Estimates for ideal, clean interfaces

## P3121 GaPO4(10-10) on Pbcn MgNb2O6(100)
ML-predicted r2SCAN+rVV10 results
work of separation: 0.63 J/m²

## Pbam PbZrO3(100) on F-43m TiNiSn(110)
ML-predicted r2SCAN+rVV10 results
work of separation: 1.29 J/m²

## tetragonal FePt(101)/cubic RbHgF₃(110)
ML-predicted r2SCAN+rVV10 results
remark: this method failed a lab check: work of separation
work of separation: 1.41 J/m²

## cubic NiMnSb(100)/tetragonal LaCuOS(001)
ML-predicted r2SCAN+rVV10 results
remark: this method failed a lab check: work of separation
work of separation: 2.52 J/m²

## orthorhombic VB(010)/tetragonal K₂UO₄(001)
ML-predicted r2SCAN+rVV10 results
remark: this method failed a lab check: work of separation
work of separation: 1.34 J/m²

## Imm2 Cu2GeTe3(010) on P63/mmc SrCuAs(10-12)
ML-predicted r2SCAN+rVV10 results
remark: this method failed a lab check: work of separation
work of separation: 1.1 J/m²

## cubic GaAs(110)/orthorhombic BiInO₃(100)
ML-predicted r2SCAN+rVV10 results
work of separation: 1.31 J/m²

## hexagonal Tc(0001)/rhombohedral KLaTe₂(011̄2)
ML-predicted r2SCAN+rVV10 results
remark: this method failed a lab check: work of separation
work of separation: 1.56 J/m²

## Fm-3m ScS(100) on Pm-3m Cu3Au(100)
ML-predicted r2SCAN+rVV10 results
work of separation: 1.62 J/m²

## hexagonal NiSb(0001)/hexagonal La(0001)
ML-predicted r2SCAN+rVV10 results
work of separation: 3.33 J/m²

## Fm-3m Ba2MgWO6(100) on I-4 ZnIn2Se4(001)
ML-predicted r2SCAN+rVV10 results
work of separation: 1.09 J/m²

## cubic VN(100)/hexagonal NbSe₂(0001)
ML-predicted r2SCAN+rVV10 results
work of separation: 1.35 J/m²

## cubic Laves phase PrPt₂(111)/cubic Ar(100)
ML-predicted r2SCAN+rVV10 results
remark: this method failed a lab check: work of separation
work of separation: 0.32 J/m²

## rhombohedral MgCO₃(101̄4)/monoclinic CaGa₄O₇(201̄)
ML-predicted r2SCAN+rVV10 results
work of separation: 0.65 J/m²

## CuAu(101) in contact with Ta₃N₅(011)
ML-predicted r2SCAN+rVV10 results
remark: this method failed its lab check
work of separation: 1.3 J/m²

## Os(0001) in contact with Pd₂Si(101̄1)
ML-predicted r2SCAN+rVV10 results
remark: this method has passed no lab check, and failed one on pairs that react
work of separation: 3.6 J/m²

## monoclinic Nb₆C₅(110)/orthorhombic YGe(001)
ML-predicted r2SCAN+rVV10 results
work of separation: 2.64 J/m²

## Cu(001) in contact with HfN(001)
ML-predicted r2SCAN+rVV10 results
remark: this method has passed no lab check, and failed one on pairs that react
work of separation: 2.74 J/m²

## cubic TiN(100)/hexagonal HfB₂(0001)
ML-predicted r2SCAN+rVV10 results
work of separation: 3.18 J/m²

## Fm-3m Ag(111) on P4/mmm NbIr(110)
ML-predicted r2SCAN+rVV10 results
work of separation: 3 J/m²

## P4/nmm PbClF(001) on P21/m TiS3(001)
ML-predicted r2SCAN+rVV10 results
work of separation: 0.23 J/m²

## rutile RuO₂(101)/orthorhombic PdGe(101)
ML-predicted r2SCAN+rVV10 results
work of separation: 1.78 J/m²

## hexagonal WC(101̄0)/cubic Rb₂S(111)
ML-predicted r2SCAN+rVV10 results
remark: this method failed a lab check: work of separation
work of separation: 0.66 J/m²

## cubic Mo₃Si(100)/CsCl-type PrCd(100)
ML-predicted r2SCAN+rVV10 results
work of separation: 3.23 J/m²

## CrB-type NiB(110)/trigonal MgI₂(011̄1)
ML-predicted r2SCAN+rVV10 results
remark: this method failed a lab check: work of separation
work of separation: 0.93 J/m²

## I4/mcm Mo5Si3(110) on P21/m Ta2Se3(10-1)
ML-predicted r2SCAN+rVV10 results
work of separation: 1.41 J/m²

## body-centered tetragonal In(101)/tetragonal MnO₂(101)
ML-predicted r2SCAN+rVV10 results
remark: this method failed a lab check: work of separation
work of separation: 1.62 J/m²

## rhombohedral Ge₄As₂Te₇(0001)/monoclinic ZrS₃(001)
ML-predicted r2SCAN+rVV10 results
work of separation: 0.31 J/m²

## Fm-3m La(111) on R-3c Zr3O(0001)
ML-predicted r2SCAN+rVV10 results
work of separation: 2.56 J/m²

## tetragonal Ta₂Ni(110)/orthorhombic FeP₂(010)
ML-predicted r2SCAN+rVV10 results
remark: this method failed a lab check: work of separation
work of separation: 4.53 J/m²

## CsCl-type PrCd(111)/cubic LaCd(111)
ML-predicted r2SCAN+rVV10 results
work of separation: 2.26 J/m²

## L12 VRh₃(100)/β-ThCl₄(001)
ML-predicted r2SCAN+rVV10 results
remark: this method failed a lab check: work of separation
work of separation: 1.24 J/m²